Machine-learning estimates, not calculations

According to ML-r2SCAN meta-GGA, diffusion of the P_N-v_N complex in GaN (gallium mononitride) (3+ charge state) has a migration barrier of 3.09 eV.
At the estimated HSE06 hybrid DFT level, a Cd substitutional on Al neighboring the Cu interstitial (Cd_Al–Cu_i) in alpha-aluminum(III) oxide shows a binding energy of the complex for neutral pair from neutral constituents (energy released on pairing) of 7.38 eV.
According to estimated r2SCAN meta-GGA, Mo interstitial migration in Cu2O (red copper oxide) [#224] (cuprite, 1+ charge state) has a migration barrier of 0.74 eV.
At the ML-estimated HSE06 hybrid DFT level, a Re substitutional on Hf neighboring the Be interstitial (Re_Hf–Be_i) in HfSiO4 (hafnium(IV) silicate) [#141] shows a binding energy of the complex for (Re_Hf-Be_i)′′′′ from Re_Hf′′′′ + Be_i× (energy released on pairing) of 2.44 eV.
According to estimated HSE06 hybrid DFT, a W substitutional on Ge neighboring a Zn substitutional on Ge (W_Ge–Zn_Ge) in rutile germanium(IV) oxide has a binding energy of the complex for (W_Ge-Zn_Ge)× from W_Ge•• + Zn_Ge′′ (energy released on pairing) of 2.1 eV.
At the surrogate r2SCAN meta-GGA level, Ca interstitial migration in WSe2 (tungsten(IV) selenide) [#194] (bulk 2H, 2+ charge state) shows a migration barrier of 1.5 eV.
At the ML-estimated r2SCAN meta-GGA level, Fe migration by the interstitial mechanism in TiO2 [I41/amd] (anatase, charge 0) shows a migration barrier of 0.66 eV.
According to estimated HSE06 hybrid DFT, interstitial F next to interstitial O in β-Ga2O3 [C2/m] (remark: shallow levels aren't counted) has a (+2/+1) defect level below the bottom of the conduction band of 3.98 eV.